Estimates, from a fitted model

Columns: ML-estimated formation enthalpy [eV atom⁻¹]; ML-estimated bulk modulus [gigapascals]; ML-estimated Debye temperature [kelvin]; ML-estimated isotropic shear modulus [GPa]
Li$_{3}$SbTe$_{3}$ | -0.74 19 170 9
Cu$_{1.568}$Ni$_{0.392}$S | -0.29 90 280 32
Sm2CdCo0.1158Ni1.8142 | -0.36 71 230 28
ReH4NO0.3S3.7 | -0.31 13 200 7.6
YAsO$_{3}$ | -2.73 100 380 43
La$_{7}$Pd$_{16}$ (I-43m, no. 217) | -0.83 100 220 34
SrBa$_{2}$I$_{6}$ | -2.03 20 130 10
OsSn$_{2}$ | -0.01 140 280 64
Hf$_{5}$Sb$_{3}$ (Pnma, no. 62) | -0.68 110 220 48
bromine pentoxide | 0.03 17 220 11
tetraphosphorus decasulfide | -0.24 10 210 8
Nd$_{6}$Ge$_{2}$Bi$_{4}$Se$_{3}$O$_{16}$ | -2.46 100 290 43
KTbO$_{2}$ | -3.04 90 390 53
Tl8SiSe6 | -0.40 20 110 8
Si$_{3}$H$_{4}$O$_{2}$ | -0.81 14 340 11
MnOsO$_{4}$ | -1.47 160 410 64